Machine-learning estimates, not calculations

Compound, Symmetry, System, Functional, Remark, Result
rutile SnO2, -, mobile interstitial K carrying total charge +1, ML-predicted r2SCAN, -, migration barrier 0.37 eV
monoclinic HfO2, -, P on Hf's site next to a vacancy of Hf, surrogate HSE06, -, association energy for P_Hf(+1) + v_Hf(0) → P_Hf–v_Hf(+1) 0.8 eV
alpha-quartz SiO2, P3221, Al on Si's site next to Lu on Si's site, ML-estimated HSE06, shallow levels aren't counted, ε(0/-1) − E_V 1.76 eV
InGaZnO4, P2/m, "vacancy of In next to interstitial Co, an ordered alloy", surrogate HSE06, shallow levels aren't counted, 0/-1 level relative to the VBM 1.54 eV
4H-SiC, -, complex of a Ti atom occupying a Si site and a Fe interstitial, ML-predicted HSE06, -, binding energy (positive if they attract) (Ti_Si(0) + Fe_i(0) → Ti_Si–Fe_i(0)) 0.69 eV
wurtzite GaN, -, nearest-neighbor pair of an oxygen interstitial and substitutional silver on the gallium sublattice, ML-HSE06, -, "energy lowering upon pairing, Ag_Ga(0) + O_i(+1) → Ag_Ga–O_i(+1) 0.85 eV"
m-ZrO2, -, 1NN complex of Y at a site normally held by Zr with In occupying one Zr site, ML-estimated HSE06, -, defect-pair binding energy for In_Zr(0) + Y_Zr(0) → In_Zr–Y_Zr(0) 1.16 eV
CdTe, -, "substitutional Cu on the Cd sublattice diffusing with a Cd vacancy [-2], zinc-blende", surrogate r2SCAN, -, activation energy for migration 1.4 eV
wurtzite AlN, -, Hf occupying one Al site with an interstitial Cl atom as its nearest neighbour, estimated HSE06, -, binding energy (attraction positive) for Hf_Al(+1) + Cl_i(-1) → Hf_Al–Cl_i(0) 1.33 eV
zinc-blende GaP, -, complex of interstitial C and a C atom at an interstitial site, ML-estimated HSE06, -, charge-conserving binding energy for C_i(0) + C_i(+1) → C_i–C_i(+1) 2.57 eV
bixbyite In2O3, Ia-3, vacant O site beside Mo in place of one In atom, ML-estimated HSE06, shallow levels aren't counted, location of ε(+3/+2) above the valence band edge 2.01 eV
Ge-I, -, In_Ge-Zn_Ge pair, ML-predicted HSE06, -, complex binding energy with E_F at mid-gap -0.64 eV
La2O3, P-3m1, "migration of interstitial Ag, hexagonal, charge +2", estimated r2SCAN, -, rate-limiting migration barrier 1.08 eV
zinc-blende GaAs, -, substitutional Nb on the Ga site immediately neighbouring C on the As sublattice, ML-HSE06, shallow levels aren't counted, location of ε(+1/0) above the valence band edge 0.7 eV
β-Ga2O3, -, As_Ga-Ti_Ga complex, ML-estimated HSE06, -, binding energy of the pair in charge state +3 -0.59 eV
bulk 2H-WSe2, -, Ca on W's site next to Zr on W's site, ML-predicted HSE06, shallow levels aren't counted, position of the -1/-2 level above the VBM 0.76 eV